* Sr2Ag3F8 in C2/m: ML-r²SCAN Drude plasma frequency 0.5 eV
* PdCuAu14 in P4/mmm, tetragonal: ML-r²SCAN Drude plasma frequency 7.3 eV
* Ca3Pt2Sb3 in Cmcm, orthorhombic: ML-r2SCAN+rVV10 Drude plasma frequency 2.8 eV
* Sc4Pt5In in P4/mmm, tetragonal: ML-r²SCAN Drude plasma frequency 5.7 eV
* CsBa3PaNiS5 in Pmm2, orthorhombic: ML-r2SCAN+rVV10 Drude plasma frequency 0.7 eV
* AuZn6Ga12 in R-3, rhombohedral: ML-r²SCAN Drude plasma frequency 5.4 eV
* Cs5S in Cmmm, orthorhombic: ML-r²SCAN Drude plasma frequency 1.9 eV
* Zr10MoSb5 in I422: ML-r²SCAN Drude plasma frequency 2.2 eV
* ScFe2Zn in Immm, orthorhombic: ML-r²SCAN Drude plasma frequency 4.2 eV
* Ti2P in Pnma, orthorhombic: ML-r²SCAN Drude plasma frequency 2.8 eV
* In3Ga8Y in Cm: ML-r²SCAN Drude plasma frequency 5.7 eV
* AlCuIrZn in I-4m2: ML-r²SCAN Drude plasma frequency 6.5 eV
* Al5Fe5Co5Sb3Au2 in P3m1, trigonal: ML-r²SCAN Drude plasma frequency 3.4 eV
* Zr2Au6Ga in C2/m: ML-r²SCAN Drude plasma frequency 3.6 eV
* Y8NpSi2As2Se5 in R-3m: ML-r2SCAN+rVV10 Drude plasma frequency 2.7 eV
* Ba2Mg12Ga7 in P-3: ML-r²SCAN Drude plasma frequency 3.4 eV
* Rb2MnGa2Po5Rh in Cmme, orthorhombic: ML-r²SCAN Drude plasma frequency 1.3 eV
* Pt2SnVSe6 in P6_3/mcm, hexagonal: ML-r2SCAN, from the Fermi surface directionally averaged Drude plasma energy 1.7 eV
* Pd6PtZn in Pbam, orthorhombic: ML-r²SCAN Drude plasma frequency 4.3 eV
* Ag14TeSb in Amm2, orthorhombic: ML-r²SCAN Drude plasma frequency 4.4 eV
* LaPt6B2 in R-3m, rhombohedral: ML-r²SCAN Drude plasma frequency 4.2 eV
* Ba3Ge2 in P4/mbm, tetragonal: ML-r²SCAN Drude plasma frequency 1.7 eV
* Mg2Zn2Ga3 in C2/m, monoclinic: ML-r²SCAN Drude plasma frequency 7.2 eV
* TaBr4Al3 in I4/mmm, tetragonal: ML-r2SCAN, from the Fermi surface directionally averaged Drude plasma energy 2.1 eV
* Hf5Co4Zn in P4/mmm: ML-r²SCAN Drude plasma frequency 3.1 eV
* La2Fe2Cu in Immm: ML-r²SCAN Drude plasma frequency 2.5 eV
* CaRh12B6 in R-3m: ML-r²SCAN Drude plasma frequency 3.2 eV
* Al3B in P-3m1, trigonal: ML-r²SCAN Drude plasma frequency 7.8 eV
* CdGeAl in Amm2, orthorhombic: ML-r²SCAN Drude plasma frequency 7.1 eV
* Ni3ZrTe2Se2 in Cmm2: ML-r²SCAN Drude plasma frequency 2.1 eV
* Ba2Zr4In6AgAu2 in R3m, rhombohedral: ML-r²SCAN Drude plasma frequency 2.0 eV
* Sc3Ag2Zn3 in P6/mmm, hexagonal: ML-r²SCAN intraband plasma energy at the r2SCAN level 3.7 eV